Estimates, from a fitted model

If I recall correctly, AgSnGeAuSe$_{4}$ (C2) has an ML-estimated band gap of 1.5 electron-volts.
Cu$_{0.55}$Ag$_{0.4}$InTe$_{1.25}$Se$_{0.75}$ has an ML-estimated band gap that is 1.0 electronvolts.
The ML-estimated fundamental gap of Ca$_{0.5}$Sr$_{0.5}$O is 6.2 eV.
Meanwhile, the ML-estimated band gap of KC$_{3}$N$_{4}$H$_{6}$Cl is 5.69 eV.
Lab notebook, p. 12: YCrClO$_{4}$, ML-estimated E_g = 2.34 eV
The ML-estimated band-gap energy of Lu$_{0.13}$Tm$_{0.87}$VO$_{4}$ is 3.7 electronvolts (room temperature).
Similarly, the ML-estimated bandgap of YLuAs$_{2}$O$_{8}$ is 5.65 eV.
Caption: Ba$_{0.09}$Cd$_{0.91}$GeN$_{2}$ unit cell. ML-estimated fundamental gap: 2.11 electronvolts.